Read every value below as a machine-learned estimate of what the stated method would give, not as a calculation or measurement. Some random noise has been added.

Estimated segregation energy (final minus initial energy as the dopant leaves the semiconductor interior for the best interface site) for P on the Ge sublattice at the Ge(111) face beneath a layer of Ni2Si (remark: an idealized interface) (ML-r2SCAN): about -1.1 eV.
Method: ML-r2SCAN; property: bulk-to-interface transfer energy (dopant energy at the best interface site minus that in the semiconductor); structure: interstitial Ta at the interface of amorphous Hf2La2O7 on Si(001) (remark: an idealized interface; a learned potential made the glass); value: 0.9 eV.
Using ML-r2SCAN, we find that the interface segregation energy (lowest-energy interface site minus semiconductor bulk site) for an extra Ni atom between lattice sites at the interface that Si(111) forms with Li (remark: an idealized interface) is -0.8 eV.
We consider substitutional Mg on the Si site at the LaGe/Si(110) interface (remark: an idealized interface), for which the ML-r2SCAN segregation energy is -3.04 eV.
The ML-r2SCAN prediction for the bulk-to-interface segregation energy of Nb at an interstitial site at the boundary between SiGe(110) and a film of Gd3Si5 (AlB2 type with ordered vacancies) (remark: an idealized interface) is -2.28 eV.
The ML-r2SCAN number for the segregation energy (energy change on moving the dopant from inside the semiconductor to its most stable interface site) of C at an interstitial site in the interfacial region of YPd3 (relaxed from COD 1522384)/Si(001) (remark: an idealized interface) is -2.2 eV.
If ML-r2SCAN is used for the Zr (hcp)/Si(111) interface with an interstitial Ta atom (remark: an idealized interface), the resulting interfacial segregation energy is -2.6 eV.
Going by ML-r2SCAN, the dopant segregation energy for substitutional Sb at the interface that Ge(110) forms with V3Si (remark: an idealized interface) should be -1.59 eV.
As for interstitial F sitting between the ZrB12 film and the Si(110) surface (remark: an idealized interface), the interfacial segregation energy (energy at the preferred interface site, taking the semiconductor interior as zero) with ML-r2SCAN comes out at -1.2 eV.
In ML-r2SCAN, the dopant segregation energy associated with Sb substituting for Si at the Si(001) face beneath a layer of Pt2Sn3 (remark: an idealized interface) is -1.5 eV.
The ML-r2SCAN result for the bulk-to-interface segregation energy of an extra Nb atom between lattice sites at the plane of contact between Pd2Ga and Si(110) (remark: an idealized interface) is -2.0 eV.
We consider the vanadium interstitial at the buried interface of ZrCu5-covered Si(111) (remark: an idealized interface), for which the ML-r2SCAN segregation energy (final minus initial energy as the dopant leaves the semiconductor interior for the best interface site) is -1.4 eV.
The interfacial segregation energy (energy at the preferred interface site, taking the semiconductor interior as zero) that ML-r2SCAN assigns to a single Be atom replacing Si at the boundary between Si(001) and a film of amorphous Lu0.8Ti0.2O1.6 (remark: an idealized interface; a learned potential made the glass) is -0.9 eV.
What does ML-r2SCAN give for the minimum segregation energy (interface minus semiconductor interior, at the most favourable site) of one Hf atom in an interstitial position at the interface of CuS2 on Si(001) (remark: an idealized interface)? about -4.1 eV.
For Sn on the Si sublattice placed at the Os (hcp)-on-Si(110) interface (remark: an idealized interface), the interface segregation energy expected from ML-r2SCAN is about -0.2 eV.
Within the ML-r2SCAN approximation, the best-site segregation energy (interface minus semiconductor interior) for an interface between amorphous Zr0.9Y0.1O1.95 and Si(001) containing an interstitial Na atom (remark: an idealized interface; a learned potential made the glass) takes the value -2.6 eV.
For a single Li interstitial at the Si(110) face beneath a layer of TaGe2 (remark: an idealized interface), the bulk-to-interface transfer energy (dopant energy at the best interface site minus that in the semiconductor) at the ML-r2SCAN level of theory is about -0.98 eV.
The ML-r2SCAN number for the interfacial segregation energy of Al at an interstitial site sitting between the amorphous SiO1.22N0.52 film and the Si(001) surface (remark: an idealized interface; a learned potential made the glass) is -1.4 eV.
